Compound, Space group, Case, Functional, Remark, Result
Hf22.1Si9Al6.4O43.7N18.7 glass, -, -, ML-r2SCAN with HSE06's shift, a learned potential made the glass; this method failed a lab check, estimated E_Tauc 4.07 eV
Ca2AuP, Amm2, (001) surface, ML-r2SCAN meta-GGA, -, E_vac − E_F 2.48 eV
monoclinic dilithium oxalate (100), #14, -, ML-r2SCAN+U, -, ionization potential 6.66 eV
Bi7Sb3, R3m, -, ML-r2SCAN+rVV10, -, plasma frequency 1.59 eV
hexagonal WN(10-12) on cubic CdSe(100), -, -, ML-r2SCAN+rVV10 with HSE06 band edges, this method failed a lab check, electron injection barrier 0.17 eV
Ta2SbAs, P-6m2, -, ML-r2SCAN+rVV10, -, estimated bandgap energy 0.00 eV
cubic Nd2IrPt, #225, -, ML-r2SCAN meta-GGA, -, plasma frequency 5.76 eV
Fm-3m Pt(111) on R-3m Ca2PI(10-14), -, -, ML-r2SCAN+rVV10 with HSE06 band edges, this method failed a lab check, electron injection barrier 1.05 eV
tetragonal calcium acetylide, #139, N incorporated on the C sublattice (N_C), ML-HSE06 hybrid DFT, further charges may be stable, (+1/0) donor level above the valence band 2.69 eV
hexagonal InSn3, #191, -, ML-r2SCAN meta-GGA, -, shear modulus μ 12.4 GPa
GeTeS glass (atomic ratio Ge:Te:S = 20:49:31), -, -, ML-r2SCAN+rVV10, a learned potential made the glass, Young's modulus E 18.1 GPa
rhombohedral Ti2B, #166, -, ML-r2SCAN meta-GGA, -, electrical resistivity at 300 K 38.2 micro-ohm cm